Estimated by a model fitted to DFT

With ML-estimated r2SCAN+rVV10, we obtain for a film of NbSb<sub>2</sub>(20-1) on LiPd(10-10) a work of separation per unit area of 2.31 J/m².
Calculations on a film of TaSb<sub>2</sub>(001) on Nb<sub>5</sub>Si<sub>3</sub>(110) with ML-estimated r2SCAN+rVV10 yield a work of separation per unit area of 3.67 J/m².
Calculations on the Sc(0001)–LaScO<sub>3</sub>(010) (orthorhombic perovskite type) interface with ML-estimated r2SCAN+rVV10 (remark: this method failed a lab check: a work of adhesion's change between two substrates) yield an interface separation energy of 2.14 J/m².
With ML-estimated r2SCAN+rVV10, we obtain for a film of LaH<sub>2</sub>(110) on FeAs<sub>2</sub>(010) (remark: this method failed a lab check: work of separation) a work of separation per unit area of 1.37 J/m².
Calculations on a film of BaO(100) on LaOBr(001) with ML-estimated r2SCAN+rVV10 yield a work of separation per unit area of 0.34 J/m².
Calculations on Pnma NiSi(001) on Pnma Sr2Sn(100) with ML-estimated r2SCAN+rVV10 (remark: this method failed a lab check: work of separation) yield a work of separation per unit area of 1.7 J/m².
Calculations on a film of PtS(110) on CaSnF<sub>6</sub>(11-20) with ML-estimated r2SCAN+rVV10 yield a work of separation per unit area of 0.46 J/m².
With ML-estimated r2SCAN+rVV10, we obtain for a film of Mo<sub>3</sub>Ge(111) on CaIn<sub>2</sub>P<sub>2</sub>(0001) (remark: this method failed a lab check: work of separation) a work of separation per unit area of 3.06 J/m².
With ML-estimated r2SCAN+rVV10, we obtain for Pm-3m TmIn3(110) on Pm-3m TbZn(100) a work of separation per unit area of 2.41 J/m².
With ML-estimated r2SCAN+rVV10, we obtain for a film of Nb(100) on PaIr<sub>3</sub>(100) a work of separation per unit area of 5.62 J/m².
With ML-estimated r2SCAN+rVV10, we obtain for a film of CuTe(001) on YOF(0001) (remark: this method failed a lab check: work of separation) a work of separation per unit area of 0.29 J/m².
Calculations on I4/mcm Ir3Si(101) on P6222 NbSi2(10-11) with ML-estimated r2SCAN+rVV10 yield a work of separation per unit area of 4.4 J/m².
Calculations on a film of NbSb<sub>2</sub>(10-1) on CaAg(111) with ML-estimated r2SCAN+rVV10 yield a work of separation per unit area of 1.89 J/m².
Calculations on a film of SrPd<sub>5</sub>(0001) on ilmenite-type CaSnO<sub>3</sub>(01-12) with ML-estimated r2SCAN+rVV10 (remark: this method failed a lab check: work of separation) yield a work of separation per unit area of 1.36 J/m².
With ML-estimated r2SCAN+rVV10, we obtain for a film of YGe(001) on TaSi<sub>2</sub>(0001) a work of separation per unit area of 2.55 J/m².
Calculations on a film of Nb<sub>3</sub>Al<sub>2</sub>C(110) on tetragonal HfO<sub>2</sub>(100) with ML-estimated r2SCAN+rVV10 (remark: this method failed a lab check: work of separation) yield a work of separation per unit area of 1.96 J/m².
Calculations on a film of MnPd(001) on PtS(112) with ML-estimated r2SCAN+rVV10 (remark: this method failed a lab check: work of separation) yield a work of separation per unit area of 2.82 J/m².
Calculations on P6/mmm TiB2(0001) on P-3m1 ZrTe2(0001) with ML-estimated r2SCAN+rVV10 yield a work of separation per unit area of 2.1 J/m².
With ML-estimated r2SCAN+rVV10, we obtain for a film of HfMo<sub>2</sub>(111) on TlI(010) (remark: this method failed a lab check: work of separation) a work of separation per unit area of 1.42 J/m².
With ML-estimated r2SCAN+rVV10, we obtain for a film of cubic C(100) on MgTe(11-20) a work of separation per unit area of 2.36 J/m².
Calculations on the CoAl(110)–Zr-terminated SrZrO<sub>3</sub>(101) (orthorhombic perovskite type) interface with ML-estimated r2SCAN+rVV10 (remark: this method failed a lab check: a work of adhesion's change between two substrates) yield an interface separation energy of 1.68 J/m².
With ML-estimated r2SCAN+rVV10, we obtain for a film of Au(100) on AlAs(110) (remark: this method failed a lab check: work of separation) a work of separation per unit area of 1.53 J/m².
Calculations on a film of CoSi(100) on cubic GaN(100) with ML-estimated r2SCAN+rVV10 (remark: this method failed a lab check: work of separation) yield a work of separation per unit area of 4.14 J/m².
With ML-estimated r2SCAN+rVV10, we obtain for a film of LaCuO<sub>3</sub>(10-14) on Cu<sub>3</sub>NbSe<sub>4</sub>(110) (remark: this method failed a lab check: work of separation) a work of separation per unit area of 0.93 J/m².